Surrogate-model predictions (not first-principles results).

Ba₂GeO₄ (dibarium germanate) (P2₁/c, #14) by ML-r2SCAN -> electron density of states mass 0.41 m_e
CaS₄Sb₂ (C2/m, #12) by ML-r²SCAN+rVV10 -> electron density of states mass 0.76 m_e
F₆Fe₃O₈P₃Tl (C2/c, #15) by ML-r²SCAN+U -> electron density of states mass 11.2 m_e
Ca₄O₆Sn (R-3c, #167) by ML-r2SCAN -> electron density of states mass 0.45 m_e
Cl₂HSc (R3m, #160) by ML-r²SCAN+rVV10 -> electron density of states mass 9.9 m_e
BaSr2Te3 (Immm) by ML-r²SCAN+rVV10 -> electron density of states mass 0.85 m_e
SSe₂Sr₃ (P-3m1, #164) by ML-r²SCAN+rVV10 -> electron density of states mass 1.12 m_e
O₉Ta₂Zr₂ (C2/m, #12) by ML-r2SCAN -> electron density of states mass 1.51 m_e
C₁₈H₃₈Br₄CrO₄Zn₂ (P-1, #2) by ML-r²SCAN+rVV10 -> electron density of states mass 9.8 m_e
Cl₅CoLi₂ (Cm, #8) by ML-r²SCAN+U -> electron density of states mass 7.0 m_e
GeRhSe (P2₁, #4) by ML-r2SCAN -> electron density of states mass 2.04 m_e
BaBr₆Ta (C2/m, #12) by ML-r²SCAN+rVV10 -> electron density of states mass 2.66 m_e